Machine-learning estimates for possibly hypothetical materials (not calculations)

When Nb8BiTeAsPC4 (space group P3m1, No. 156) is calculated with ML-r²SCAN, the reflectance (633 nm) is 55.5 %. When Ca2CuZn4Ge3 (calcium copper zinc germanide) (space group P-4m2, No. 115) is calculated with ML-r²SCAN, the reflectance (633 nm) is 45.3 %. When La2V3Ni15AgPt4Se3 (space group P1, No. 1) is calculated with ML-r²SCAN, the reflectance (633 nm) is 60.4 %. We ran ML-r²SCAN on the Mg-Au-Sn compound Mg8AuSn2 (space group Immm, No. 71) and found that its reflectance (633 nm) is 69.4 %. When the Y-Be-Zn compound YBeZn (space group P4/mmm, No. 123) is calculated with ML-r²SCAN, the reflectance (633 nm) is 54.6 %. We ran ML-r²SCAN on the Sr-La-In-Pd compound Sr2La4In9Pd6 (space group C2/m, No. 12) and found that its reflectance (633 nm) is 58.6 %. When the Sc-Pd-Cu compound Sc3PdCu8 (space group P3m1, No. 156) is calculated with ML-r²SCAN, the reflectance (633 nm) is 55.6 %. We ran ML-r²SCAN on the Sc-Ga-Ni compound ScGa6Ni (space group P4/mmm, No. 123) and found that its reflectance (633 nm) is 63.0 %. We ran ML-r²SCAN on Sc3Nb5 (space group Pbam) and found that its reflectance (633 nm) is 60.5 %. When SrInSi (strontium indium silicide) (space group C2/m, No. 12) is calculated with ML-r²SCAN, the reflectance (633 nm) is 48.3 %. We ran ML-r²SCAN on TaMg6Sb (tantalum magnesium antimonide) (space group R3m, No. 160) and found that its reflectance (633 nm) is 57.6 %. We ran ML-r2SCAN+rVV10 on Cs3U3NpS8 (cesium uranium neptunium sulfide) (space group R-3m, No. 166) and found that its reflectance (633 nm) is 14.1 %. We ran ML-r²SCAN on Nd6DyCd3Ni8 (space group P6/mmm) and found that its reflectance (633 nm) is 59.1 %. We ran ML-r²SCAN on Ba2ZnTiO6 (barium zinc titanium oxide) (space group Fm-3m, No. 225) and found that its reflectance (633 nm) is 12.2 %. We ran ML-r²SCAN on Ba2IrN2 (barium iridium nitride) (space group I4/mmm, No. 139) and found that its reflectance (633 nm) is 25.7 %. When the Sc-Sn-In compound Sc2Sn2In (space group P4/mbm, No. 127) is calculated with ML-r²SCAN, the reflectance (633 nm) is 55.8 %.